| Compound | Symmetry | System | Method | Remark | Result |
|---|---|---|---|---|---|
| Ti6RuSn2 | P-62m | - | ML-DFT-r2SCAN | - | shear modulus of elasticity 53 GPa |
| CuAu(101)/YAlO₃(001) (orthorhombic perovskite type) interface | - | - | ML-r2SCAN+rVV10 with HSE06 band edges | - | n-type barrier height 3.84 eV |
| Ba₂PdGe₂ | #12 | - | ML-DFT-r2SCAN | - | plasma frequency ωp 2.34 eV |
| Cd₂SiSb₄Se₁₀ | #14 | - | ML-r2SCAN+rVV10 | - | electron band mass 0.50 m₀ |
| Sb(0001)/ZrO₂(001) (baddeleyite structure) interface | - | - | ML-r2SCAN+rVV10 with HSE06 band edges | - | n-type barrier height 1.53 eV |
| Ag₃PTe₄ | #12 | neutral Te vacancy (V_Te), Te-rich | ML-r2SCAN+rVV10 | - | E_form 0.68 eV |
| GdInP₂S₈ | #25 | - | ML-DFT-HSE06 | - | ε_inf 4.67 |
| Ag2In8Ga3 | Cmmm | - | ML-DFT-r2SCAN | - | plasma frequency ωp 6.00 eV |
| HgNiSe₂ | #122 | - | ML-r2SCAN+rVV10 | - | shear modulus of elasticity 15.8 GPa |
| amorphous Co30B36Ta17C17 | - | - | ML-DFT-r2SCAN | a learned potential made the glass; the modulus is about 15% above a fully relaxed glass's | elastic modulus 233 GPa |
| GaN–a-Hf₀.₆Y₀.₄O₁.₅₄N₀.₁₇ interface | - | - | ML-r2SCAN with hybrid band edges | a learned potential made the glass; this method failed a lab check | conduction-band edge of Hf₀.₆Y₀.₄O₁.₅₄N₀.₁₇ above that of GaN 1.55 eV |
| NiAg₃Ir₂Pt₄ | #1 | - | ML-DFT-r2SCAN | - | E_form 0.01 eV per atom |
| MnPt₇N₁₆ | #148 | - | ML-DFT-HSE06 | - | predicted band gap Eg 1.06 eV |
| GaBO₃ | #167 | - | ML-DFT-r2SCAN | without LO-TO splitting | top zone-centre optical mode 1271 1/cm |
| body-centered cubic Sr | - | diffusion of interstitial Sr, path: the easiest | ML-r2SCAN on a learned potential's paths | - | migration energy 0.01 eV |
| Tl₆GeAs₁₂Pt₃Se₂₄S₄ | #113 | - | ML-r2SCAN+rVV10 | - | electron band mass 0.70 m₀ |
| La2Pd2Al | Immm | - | ML-DFT-r2SCAN | - | shear modulus of elasticity 22.8 GPa |
| Ir(111) on BaF2(110) (fluorite structure) | - | - | ML-r2SCAN+rVV10 with HSE06 band edges | - | n-type barrier height 4.55 eV |
| Li4Pd2O | P4/nmm | (101) surface | ML-DFT-r2SCAN | - | WF 2.96 eV |
| non-crystalline In₂O₃–SnO₂–ZrO₂ (28.2 mol% In₂O₃, 55.1 mol% SnO₂, 16.7 mol% ZrO₂) | - | - | ML-r2SCAN+rVV10 | a learned potential made the glass | mass density 6.54 g/cc |
| Li₃Sc₄Te₈(011̄2) surface | #166 | - | ML-r2SCAN+rVV10 | - | WF 5.37 eV |
| Mn₂HfF₈(0 1 0) surface | #12 | from the bulk band edges | ML-r2SCAN+U | - | E_vac − E_VBM 6.96 eV |
| non-crystalline Te₇₀Si₁₇Sb₁₃ | - | - | ML-r2SCAN+D3 | a learned potential made the glass | energy of formation (E_form) 0.03 eV per atom |
| GdBO₃ | #62 | Gd vacancy (V_Gd) diffusion, ion charge: 1, path: the easiest | ML-HSE06 on a learned potential's paths | - | migration energy 3.24 eV |
| ScCrS₃ | #148 | - | ML-DFT-r2SCAN | - | shear modulus of elasticity 47.8 GPa |
| interface of Ga₀.₈₇₅In₀.₁₂₅As with Ga₀.₈₇₅Al₀.₁₂₅As, strained to AlAs₀.₆₈₇₅Sb₀.₃₁₂₅ (001) | - | - | ML-HSE06 + SOC | this method failed a lab check | valence-band edge of In₀.₁₂₅Ga₀.₈₇₅As above that of Al₀.₁₂₅Ga₀.₈₇₅As 0.04 eV |
| Ba₂GeO₄ | #33 | H at an interstitial site (Hᵢ) | an ML model of the study of a defect (r2SCAN, against HSE06's band edges, with one trapped carrier's self-interaction removed) | further charges may be stable | energy of formation of the defect with the Fermi energy at the gap centre, in the growth limit that favours it 0.67 eV |
| Sr4CaO5 | P2/m | - | ML-DFT-r2SCAN | - | shear modulus of elasticity 61 GPa |
| non-crystalline Se₆₅Zn₂₂In₁₃ | - | - | ML-DFT-r2SCAN | a learned potential made the glass | low-frequency dielectric constant 14.1 |
| Cu₂Ir₂In(0 0 1) surface | #71 | - | ML-RPBE | - | Ead of N using RPBE 1.04 eV |
| Sb | Cmce | dilute B solute on Sb's site | ML-r2SCAN+rVV10 | - | ΔH_sol (elemental solute reference) 2.00 eV |
| Pd₂SbO₆ | #102 | - | ML-r2SCAN+U | - | predicted band gap Eg 0.00 eV |